Neural-network predictions (not calculations).

GaN(000-1) contacted by YPb<sub>3</sub> by ML-r2SCAN with HSE06 band edges (remark: this method failed a lab check) → n-type barrier height 0.59 eV
N-terminated diamond(001) contacted by Pd by ML-r2SCAN with HSE06 band edges (remark: this method failed a lab check) → n-type barrier height 3.28 eV
c-BN(110) contacted by Hf<sub>2</sub>Ni by ML-r2SCAN with HSE06 band edges (remark: this method failed a lab check) → n-type barrier height 3.25 eV
Ga<sub>2</sub>AsSb(001) contacted by Nb<sub>3</sub>In by ML-r2SCAN with HSE06 band edges (remark: this method failed a lab check) → n-type barrier height 0.10 eV
TiC on diamond(110) by ML-r2SCAN with HSE06 band edges (remark: this method failed a lab check) → n-type barrier height 4.32 eV
Er5Si3 on Si(001) by ML-r2SCAN with HSE06 band edges (remark: this method failed a lab check; 4f levels left out) → n-type barrier height 0.20 eV
ZrNi2Ga on 6H-SiC(000-1) by ML-r2SCAN with HSE06 band edges (remark: this method failed a lab check) → n-type barrier height 1.11 eV
Si(001) contacted by RuZn<sub>3</sub>, with Er segregated at the interface by ML-r2SCAN with HSE06 band edges (remark: this method failed a lab check; 4f levels left out) → n-type barrier height 0.32 eV
GaN(000-1) contacted by HfGe by ML-r2SCAN with HSE06 band edges (remark: this method failed a lab check) → n-type barrier height 0.67 eV
ZrZn2 on Ge(110) by ML-r2SCAN with HSE06 band edges (remark: this method failed a lab check) → n-type barrier height 0.46 eV
GaSb(001) contacted by LaS by ML-r2SCAN with HSE06 band edges (remark: this method failed a lab check) → n-type barrier height 0.43 eV
Yb3Ge5 on AlP(001) by ML-r2SCAN with HSE06 band edges (remark: this method failed a lab check) → n-type barrier height 0.28 eV
BeTe(001) contacted by NbSn<sub>2</sub> by ML-r2SCAN with HSE06 band edges (remark: this method failed a lab check) → n-type barrier height 1.90 eV
diamond(111) contacted by CoZn<sub>13</sub> by ML-r2SCAN with HSE06 band edges (remark: this method failed a lab check) → n-type barrier height 4.33 eV
ReB2 on Ge(111) by ML-r2SCAN with HSE06 band edges (remark: this method failed a lab check) → n-type barrier height 0.56 eV
Si(001) contacted by ErAs by ML-r2SCAN with HSE06 band edges (remark: this method failed a lab check; 4f levels left out) → n-type barrier height 0.31 eV
AlGaN<sub>2</sub>(10-10) contacted by La<sub>2</sub>Ni<sub>3</sub> by ML-r2SCAN with HSE06 band edges (remark: this method failed a lab check) → n-type barrier height 1.94 eV
InAs(001) contacted by Nb<sub>3</sub>Pb by ML-r2SCAN with HSE06 band edges (remark: this method failed a lab check) → n-type barrier height -0.38 eV
GaP(001) contacted by Zr<sub>3</sub>Au by ML-r2SCAN with HSE06 band edges (remark: this method failed a lab check) → n-type barrier height 0.97 eV
AlN(000-1) contacted by IrSi by ML-r2SCAN with HSE06 band edges (remark: this method failed a lab check) → n-type barrier height 2.34 eV
Cr3Ge on β-Ga2O3(001) by ML-r2SCAN with HSE06 band edges (remark: this method failed a lab check) → n-type barrier height 0.70 eV
Mg2Y on ZnO(000-1) by ML-r2SCAN with HSE06 band edges (remark: this method failed a lab check) → n-type barrier height -0.14 eV
Si(111) contacted by Er<sub>2</sub>Pt, with Se segregated at the interface by ML-r2SCAN with HSE06 band edges (remark: this method failed a lab check; 4f levels left out) → n-type barrier height 0.37 eV
β-Ga<sub>2</sub>O<sub>3</sub>(010) contacted by Hf<sub>2</sub>Si by ML-r2SCAN with HSE06 band edges (remark: this method failed a lab check) → n-type barrier height 0.08 eV